Output of a DFT surrogate:

Formula  Space group  Method  Effective mass of a hole (m*_h) [m_0]
Rb3YCdBi2Te7  P21  ML-r²SCAN+rVV10  0.9
MgZn2IrS6  P21/c  ML-r²SCAN  1.6